Machine-learning estimates, not calculations

{"compound": "Fd-3m HfMo2(110) on Fm-3m Au(111)", "method": "estimated r²SCAN+rVV10", "work of separation W_sep [J m⁻²]": 4.11}
{"compound": "PaAs(100) [Fm3̄m] deposited on Co₂AlSi₂(011̄1) [P3̄m1]", "method": "estimated r²SCAN+rVV10", "work of separation W_sep [J m⁻²]": 2.28}
{"compound": "ZrO₂(100) [Pca2₁] deposited on KI(100) [Fm3̄m]", "method": "estimated r²SCAN+rVV10", "work of separation W_sep [J m⁻²]": 0.45}
{"compound": "Ni₃S₂(011̄2) [R32] deposited on Ag(110) [Fm3̄m]", "method": "estimated r²SCAN+rVV10", "work of separation W_sep [J m⁻²]": 2}
{"compound": "PtSn(101̄1) [P6₃/mmc] deposited on ZnGeAs₂(110) [I4̄2d]", "method": "estimated r²SCAN+rVV10", "remark": "this method failed a lab check: work of separation", "work of separation W_sep [J m⁻²]": 1.75}
{"compound": "Fm-3m Co2FeAl(110) on Cmc21 Ca3Ti2O7(100)", "method": "estimated r²SCAN+rVV10", "remark": "this method failed a lab check: work of separation", "work of separation W_sep [J m⁻²]": 0.79}
{"compound": "PdCu₃(110) [Pm3̄m] deposited on Ag₃Sn(100) [Pmmn]", "method": "estimated r²SCAN+rVV10", "work of separation W_sep [J m⁻²]": 2.63}
{"compound": "Li₂S(111) [Fm3̄m] deposited on PbF₂(111) [Fm3̄m]", "method": "estimated r²SCAN+rVV10", "work of separation W_sep [J m⁻²]": 0.97}
{"compound": "VNi₃(001) [I4/mmm] deposited on ZrGeO₄(001) [I4₁/a]", "method": "estimated r²SCAN+rVV10", "remark": "this method failed a lab check: work of separation", "work of separation W_sep [J m⁻²]": 2.78}
{"compound": "Pt₆Si₅(001) [P2₁/m] deposited on Ba₂BiSbO₆(101̄4) [R3̄]", "method": "estimated r²SCAN+rVV10", "remark": "this method failed a lab check: work of separation", "work of separation W_sep [J m⁻²]": 1.61}
{"compound": "TiTc(111) [Pm3̄m] deposited on CaF₂(111) [Fm3̄m]", "method": "estimated r²SCAN+rVV10", "remark": "this method failed a lab check: work of separation", "work of separation W_sep [J m⁻²]": 0.69}
{"compound": "MgF₂(101) [P4₂/mnm] deposited on RuAl₂(001) [Fddd]", "method": "estimated r²SCAN+rVV10", "work of separation W_sep [J m⁻²]": 0.77}
{"compound": "MoB₂(011̄2) [R3̄m] deposited on WTe₂(001) [Pmn2₁]", "method": "estimated r²SCAN+rVV10", "work of separation W_sep [J m⁻²]": 1.23}
{"compound": "InSe(0001) [P6₃/mmc] deposited on La₂O₂Te(101) [I4/mmm]", "method": "estimated r²SCAN+rVV10", "work of separation W_sep [J m⁻²]": 0.38}
{"compound": "HfGe₂(010) [Cmcm] deposited on Ti₆O(0001) [P3̄1c]", "method": "estimated r²SCAN+rVV10", "work of separation W_sep [J m⁻²]": 4.57}
{"compound": "BaGeF₆(011̄2) [R3̄m] deposited on AlF₃(011̄2) [R3̄c]", "method": "estimated r²SCAN+rVV10", "work of separation W_sep [J m⁻²]": 1.34}
{"compound": "Pm-3n Nb3Sn(111) on Fd-3m NdPt2(100)", "method": "estimated r²SCAN+rVV10", "work of separation W_sep [J m⁻²]": 3.71}
{"compound": "MgGeAs₂(110) [I4̄2d] deposited on MgO(100) [Fm3̄m]", "method": "estimated r²SCAN+rVV10", "work of separation W_sep [J m⁻²]": 0.35}
{"compound": "SnSe₂(0001) [P3̄m1] deposited on YOF(011̄2) [R3̄m]", "method": "estimated r²SCAN+rVV10", "work of separation W_sep [J m⁻²]": 0.43}
{"compound": "Fe(111) [Im3̄m] deposited on Ag₂F(101̄0) [P3̄m1]", "method": "estimated r²SCAN+rVV10", "work of separation W_sep [J m⁻²]": 2.23}
{"compound": "I-42d MgGeP2(110) on C2/m HgCdO2(100)", "method": "estimated r²SCAN+rVV10", "work of separation W_sep [J m⁻²]": 1.5}
{"compound": "BaAg₂(011) [Imma] deposited on SrTa₂O₆(100) [Pnma]", "method": "estimated r²SCAN+rVV10", "remark": "this method failed a lab check: work of separation", "work of separation W_sep [J m⁻²]": 1.18}
{"compound": "P21/m ZrSe3(001) on P63/mmc MnTe(10-12)", "method": "estimated r²SCAN+rVV10", "work of separation W_sep [J m⁻²]": 0.33}
{"compound": "TiTc(100) [Pm3̄m] deposited on Si₃Ge(112) [P4̄m2] [diamond structure (110)]", "method": "estimated r²SCAN+rVV10", "remark": "this method failed a lab check: work of separation", "work of separation W_sep [J m⁻²]": 5.17}